Machine-learning estimates, not calculations

formula  method  remark  work of separation [J/m²]
CsCl(110) covered by BaZrO3(110)  surrogate r2SCAN+rVV10  -  0.81
Zr5Al3C(10-10) covered by Au(110)  surrogate r2SCAN+rVV10  -  3.69
F-43m BAs(110) on Fm-3m Rb2Se(110)  surrogate r2SCAN+rVV10  -  0.57
TiAl(101) covered by Ti6O(10-10)  surrogate r2SCAN+rVV10  -  3.52
YbSi2(11-20) covered by PtSi(101)  surrogate r2SCAN+rVV10  -  2.21
Ni3Si(100) covered by MoGe2(101)  surrogate r2SCAN+rVV10  -  4.59
cubic NbN(100) covered by ScB2(0001)  surrogate r2SCAN+rVV10  -  3.81
SrSnO3(010) covered by cubic CdS(100)  surrogate r2SCAN+rVV10  -  1.31
Cs2TeBr6(111) covered by fcc Co(100)  surrogate r2SCAN+rVV10  this method failed a lab check: work of separation  0.9
K2HgO2(110) covered by Bi2Se3(0001)  surrogate r2SCAN+rVV10  -  0.28
Pnma PdGe(011) on R-3m Sb(0001)  surrogate r2SCAN+rVV10  -  0.77
triclinic HfZrO4(001) [baddeleyite (001)] covered by HfSiS(001)  surrogate r2SCAN+rVV10  this method failed a lab check: work of separation  2.06
Fe(110) on calcium hexaboride-type YB6(111)  surrogate r2SCAN+rVV10  this method has passed no lab check, and failed one on pairs that react  3.15
Pm-3m Ni3Ge(100) on P-62m TaN(10-10)  surrogate r2SCAN+rVV10  -  4.87
TiSi2(010) [Cmcm] covered by CaAg(010)  surrogate r2SCAN+rVV10  -  1.81
CrBr3(0001) covered by PbTi3O7(001)  surrogate r2SCAN+rVV10  -  0.36
Pb(110) covered by Ti2O3(0001)  surrogate r2SCAN+rVV10  -  1.36
CuGaO2(11-20) covered by LaPb3(100)  surrogate r2SCAN+rVV10  this method failed a lab check: work of separation  1.77
V(110) on bismite-type Bi2O3(−101)  surrogate r2SCAN+rVV10  this method failed a lab check: a work of adhesion's change between two substrates  3.16
I41/amd Sn(100) on Immm Nb3B4(001)  surrogate r2SCAN+rVV10  -  2.94
CsBr(110) covered by ZrGe2(021)  surrogate r2SCAN+rVV10  this method failed a lab check: work of separation  0.31
P63/mmc PtSb(10-10) on Pm-3m ScPt(110)  surrogate r2SCAN+rVV10  -  2.19
cubic HfO2(110) covered by PrHg(100)  surrogate r2SCAN+rVV10  this method failed a lab check: work of separation  1.72
Sr2PdO3(001) covered by Sr2Nb2O7(010)  surrogate r2SCAN+rVV10  -  1.04
Ag(001) on C49-type ZrSi2(001)  surrogate r2SCAN+rVV10  this method has passed no lab check, and failed one on pairs that react  2.08
TaRu(110) covered by Ni(100)  surrogate r2SCAN+rVV10  -  5.09
CaS(100) covered by ScPd3(111)  surrogate r2SCAN+rVV10  this method failed a lab check: work of separation  1.16
HfSe2(0001) covered by orthorhombic BiVO4(010)  surrogate r2SCAN+rVV10  -  0.22
NdS2(010) covered by FeNi(001)  surrogate r2SCAN+rVV10  this method failed a lab check: work of separation  1.93
AlInP2(100) [zincblende (110)] covered by ThOS(001)  surrogate r2SCAN+rVV10  -  0.85
Pm-3m TbHg(100) on I4/mmm WSi2(101)  surrogate r2SCAN+rVV10  -  3.39
Mo3B2(100) covered by Pt(111)  surrogate r2SCAN+rVV10  -  4.96